La3Ga exhibits an ML-estimated Debye characteristic temperature of 177 K.
For the model, RuS<sub>1.86</sub>Te<sub>0.1</sub> gets an ML-estimated enthalpy of formation from the elements of -0.60 eV atom⁻¹.